Surrogate-model predictions

Task: estimate the ML-estimated DFT-HSE06 result for F_O–Cu_Hf in monoclinic HfO2 (P2_1/c) (remark: shallow levels aren't counted).
Answer: transition level ε(0/-) measured from the VBM 1.66 eV